# Machine-learning estimates for known or invented materials (not calculations)

Calculations on the (210) surface of Co2Ge [Pnma] with ML-RPBE yield an Ead of H using RPBE of -0.6 eV.
Calculations on Ca₂GaRuO₅ [Pnma, No. 62] with ML-HSE06 hybrid DFT yield an estimated bandgap of 1.7 eV.
With ML-r2SCAN meta-GGA, we obtain for Zr₂Os₃Sb₂ [R3m, No. 160] a shear modulus of 96 GPa.
With ML-r2SCAN meta-GGA, we obtain for amorphous Sr59Si32La9 oxide (remark: a learned potential made the glass) an estimated band gap including tail states of 3.9 eV.
Calculations on ordered LiInTe₁.₅Se₀.₅ [C2, No. 5] with ML-r2SCAN+rVV10 yield an electron effective mass m* of 0.25 m_e.
Calculations on the (11-1) surface of BiScIrO6 [P21/c] with ML-RPBE yield an Ead of H using RPBE of -1.5 eV.
With ML-r2SCAN meta-GGA, we obtain for melt-quenched amorphous Ge₀.₂₇As₀.₃₃Se₀.₄ (remark: a learned potential made the glass) a DC dielectric constant of 13.
Calculations on Pnma PtSi(100) on Immm V3B4(110) with ML-r2SCAN+rVV10 (remark: this method failed a lab check) yield a work of separation of 3.6 J/m².
With ML-r2SCAN meta-GGA, we obtain for NaAgTiF6 [R3] a hole mass of 27 m_e.
With ML-r2SCAN meta-GGA, we obtain for CaPd₅P [P4/mmm, No. 123] an intraband plasma energy at the r2SCAN level of 3.9 eV.
With ML-r2SCAN and r2SCAN+rVV10, we obtain for PdAu₂F₆ [P1̄, No. 2] an optical dielectric constant of 5.8.
Calculations on the (221) surface of ScGaSn2 [P4/mmm] with ML-r2SCAN meta-GGA yield a WF of 4.0 eV.
With ML-r2SCAN+rVV10, we obtain for bilayer MnLu2Te4 (remark: this method failed a lab check) a work of separation of 0.29 J/m².
Calculations on Ge/Au site exchange in Mg₂Au₈Ge [Immm, No. 71] (charge: 0) with ML-r2SCAN meta-GGA yield a formation energy of a close antisite pair of 0.3 eV.
Calculations on MgPdPtZn [I-4m2] with ML-r2SCAN meta-GGA yield an estimated bandgap of 0.0 eV.
With ML-r2SCAN+rVV10, we obtain for the HfNbS₄ bilayer (remark: this method failed a lab check) a work of separation of 0.33 J/m².
With ML-r2SCANh, we obtain for Pa₂Ti₂Pb₄O₁₃ [P1̄, No. 2] an estimated bandgap of 3.4 eV.
With ML-HSE06 hybrid DFT, we obtain for the (001) face of ScAs₃Na₆ [P2₁/m, No. 11] (from the bulk band edges) an ionization potential of 2.9 eV.
With ML-r2SCAN+rVV10 with HSE06 band edges, we obtain for the Nb (100) (Im3̄m)/LaFeO₃ (100) (Pnma) interface (remark: this method failed a lab check) an electron barrier height of 1.0 eV.
With ML-HSE06 with spin–orbit coupling, we obtain for the InAlAs (31.25% In)/Hg₀.₃₁₂₅Zn₀.₀₆₂₅Cd₀.₆₂₅S heterojunction, (001) orientation, at the in-plane lattice constant of InP (remark: this method failed a lab check) a conduction-band offset (Hg₀.₃₁₂₅Zn₀.₀₆₂₅Cd₀.₆₂₅S minus In₀.₃₁₂₅Al₀.₆₈₇₅As) of -1.1 eV.
Calculations on KAgZrSeS₂ [P2₁/m, No. 11] with ML-r2SCAN+rVV10 yield a shear modulus of 20 GPa.
With ML-r2SCAN, quasi-harmonic to first order, we obtain for calcium orthosilicate [P2₁/c, No. 14] a r²SCAN orientation-averaged coefficient of linear thermal expansion at 300 K of 11 ppm/°C.
Calculations on the (130) face of Sc₃ZnO [Cmcm, No. 63] with ML-r2SCAN meta-GGA yield a WF of 3.4 eV.
Calculations on Au and Al on each other's sites in Ti2Au8Al [Immm] (charge: 0) with ML-r2SCAN meta-GGA yield a formation energy of a close antisite pair of 0.5 eV.
Calculations on Ce3ZrO8 [Pca21] with ML-HSE06 hybrid DFT yield an estimated bandgap of 3.5 eV.
With an ML model of the study of adsorption in HSE06+D4 (starting from r2SCAN's structures), we obtain for the (031) face of MgCrBN₃ [Pbam, No. 55] an adsorption energy E_ads of HCOO calculated using HSE06 with the D4 dispersion correction of -2.2 eV.
With ML-HSE06 hybrid DFT, we obtain for substitutional Ir on the Zn site (IrZn) in ordered K₁.₅Na₀.₅Zn₆O₇ [Pm, No. 6] (remark: further charges may be stable) a (0/-) CTL above the VBM of 2.8 eV.
With ML-HSE06 hybrid DFT, we obtain for a native Ge interstitial (Geᵢ) in tetragonal lutetium digermanate (remark: further charges may be stable) a (0/-) CTL above the VBM of 4.7 eV.
Calculations on a film of ZrNi₃ on O-terminated diamond (100) with ML-r2SCAN with HSE06 band edges (remark: this method failed a lab check) yield an electron barrier height of 3.6 eV.
Calculations on the AlAsSb (31.25% Sb)/In₀.₆₈₇₅Ga₀.₃₁₂₅As₀.₅₆₂₅P₀.₄₃₇₅ heterojunction, (001) orientation, at the in-plane lattice constant of InP with ML-HSE06 with spin–orbit coupling (remark: this method failed a lab check) yield a valence-band offset (AlAs₀.₆₈₇₅Sb₀.₃₁₂₅ minus In₀.₆₈₇₅Ga₀.₃₁₂₅As₀.₅₆₂₅P₀.₄₃₇₅) of 0.0 eV.
With ML-HSE06 hybrid DFT, we obtain for NiGeAs6SO10 [C2] an estimated bandgap of 3.3 eV.
With ML-HSE06 hybrid DFT, we obtain for substitutional O on the N site (O_N) in Mg₂VN₃ [Cmc2₁, No. 36] (remark: further charges may be stable) a (+/0) CTL above the VBM of 2.1 eV.